Within ML-r²SCAN with hybrid band edges, Ge with an amorphous Ca2Ta2O7 overlayer (remark: a learned potential made the glass; this method failed a lab check) is found to have an electron barrier of 2.50 eV.

Within ML-r2SCAN meta-GGA, the neutral point defect V_Si in monoclinic Eu1 K1 S4 Si1 [P21, No. 4] (Si-rich) is found to have a formation energy of 3.70 eV.

glassy W58Nb22Ta11B9 was studied in ML-r2SCAN meta-GGA (remark: a learned potential made the glass), where its density equals 15.16 g/cm³.

Within ML-r²SCAN+rVV10, an Ir(111)/AlSb(111)B stack (remark: this method failed a lab check) is found to have a work of separation of 3.02 J/m².